Estimated by a model fitted to DFT

estimated r2SCAN+rVV10 gives F-43m HoNiSb (110) on top of C2/m Ga₂O₃ (100) an interface separation energy of 0.95 J m-2.
estimated r2SCAN+rVV10 predicts that P63/mmc Cd(10-10) on P42/mnm RuO2(101) has an interface separation energy of 1.2 J m-2.
estimated r2SCAN+rVV10 gives P4/mmm SrNb₄O₆ (001) on top of Im-3m Ir₃Ge₇ (100) an interface separation energy of 1.55 J m-2.
estimated r2SCAN+rVV10 gives P63/mmc Ti3Al(0001) on Fm-3m Ca(110) an interface separation energy of 1.84 J m-2.
estimated r2SCAN+rVV10 predicts that R-3 Mo₃Te₄ (10-11) on top of Pm-3m SrMg (111) has an interface separation energy of 1.72 J m-2.
estimated r2SCAN+rVV10 predicts that Cmcm HfGe₂ (010) on top of Pbam Ru₅Si₃ (010) has an interface separation energy of 3.43 J m-2.
estimated r2SCAN+rVV10 predicts that P4/mmm MnIr (110) on top of Pm-3m SrTiO₃ (110) (remark: this method failed a lab check: work of separation) has an interface separation energy of 1.52 J m-2.
estimated r2SCAN+rVV10 gives P2/c InNbO₄ (110) on top of R-3m NaInS₂ (10-14) an interface separation energy of 0.91 J m-2.
estimated r2SCAN+rVV10 gives P63/mmc TaS2(0001) on Im-3m Fe(110) an interface separation energy of 2.12 J m-2.
estimated r2SCAN+rVV10 gives CuAu (101) bonded to TaB (101) (remark: this method has passed no lab check, and failed one on pairs that react) a work of interfacial separation per unit area of 3.22 J m-2.
estimated r2SCAN+rVV10 gives C2/m Nb6C5(11-1) on P63/mmc NiAs(10-11) an interface separation energy of 3.25 J m-2.
estimated r2SCAN+rVV10 gives Sn(100) on MoB2(01−12) (rhombohedral MoB2 structure) (remark: this method has passed no lab check, and failed one on pairs that react) a work of interfacial separation per unit area of 2.23 J m-2.
estimated r2SCAN+rVV10 gives R-3c IrF₃ (10-11) on top of Fm-3m CdO (100) an interface separation energy of 1.28 J m-2.
estimated r2SCAN+rVV10 gives P6/mmm CoSn (20-21) on top of C2/c LaNbO₄ (110) (remark: this method failed a lab check: work of separation) an interface separation energy of 0.75 J m-2.
estimated r2SCAN+rVV10 gives C2/m Ni₃Sn₄ (001) on top of R-3m LaCuO₂ (11-20) (remark: this method failed a lab check: work of separation) an interface separation energy of 0.89 J m-2.
estimated r2SCAN+rVV10 predicts that Cr (110) bonded to Nb-terminated NbB₂ (0001) (remark: this method has passed no lab check, and failed one on pairs that react) has a work of interfacial separation per unit area of 4.81 J m-2.
estimated r2SCAN+rVV10 gives P6/mmm TiB₂ (10-11) on top of P6₃/mmc SrAgP (10-10) (remark: this method failed a lab check: work of separation) an interface separation energy of 1.05 J m-2.
estimated r2SCAN+rVV10 gives Pm-3m PrMg(111) on P63/mmc Ti3Al(0001) an interface separation energy of 2.64 J m-2.
estimated r2SCAN+rVV10 gives I-42d CuAlTe₂ (110) on top of Pbam PbZrO₃ (100) an interface separation energy of 0.88 J m-2.
estimated r2SCAN+rVV10 predicts that P6₃/mmc Tc (10-10) on top of Cmcm YSi (111) has an interface separation energy of 3.37 J m-2.
estimated r2SCAN+rVV10 predicts that Cmcm YGe (111) on top of P-42₁c Pd₄S (110) has an interface separation energy of 3.29 J m-2.
estimated r2SCAN+rVV10 gives P4/mmm K₂PdCl₄ (111) on top of P4/mbm RbAlF₄ (100) an interface separation energy of 0.36 J m-2.
estimated r2SCAN+rVV10 predicts that Fm-3m VN (100) on top of Fm-3m RbI (100) (remark: this method failed a lab check: work of separation) has an interface separation energy of 0.36 J m-2.
estimated r2SCAN+rVV10 predicts that Fm-3m Li₂S (110) on top of C2/m HgCdO₂ (11-1) has an interface separation energy of 0.86 J m-2.
estimated r2SCAN+rVV10 gives Fm-3m Pt (100) on top of P2₁/c TaON (111) (remark: this method failed a lab check: work of separation) an interface separation energy of 2.1 J m-2.
estimated r2SCAN+rVV10 gives Zn(0001) on Sn-ended Zr2SnC(0001) (211 MAX structure) (remark: this method has passed no lab check, and failed one on pairs that react) a work of interfacial separation per unit area of 1.39 J m-2.
estimated r2SCAN+rVV10 predicts that Fm-3m Ag (111) on top of Pm-3m TbMg (110) has an interface separation energy of 2.07 J m-2.
estimated r2SCAN+rVV10 predicts that I4/mcm Ta₅Si₃ (101) on top of P-62m Pt₂Ge (11-21) has an interface separation energy of 4.27 J m-2.
estimated r2SCAN+rVV10 predicts that Al₃Sc (111) bonded to MoN (10−11) (remark: this method has passed no lab check, and failed one on pairs that react) has a work of interfacial separation per unit area of 3.35 J m-2.
estimated r2SCAN+rVV10 gives P63/mmc Cd(0001) on Pm-3m Ti3AlC(100) an interface separation energy of 1.8 J m-2.
estimated r2SCAN+rVV10 gives R-3m Bi₂GeTe₄ (0001) on top of R-3m RbSmO₂ (0001) an interface separation energy of 0.31 J m-2.
estimated r2SCAN+rVV10 gives Cmcm SrSn (001) on top of C2/m CoGe (110) an interface separation energy of 1.81 J m-2.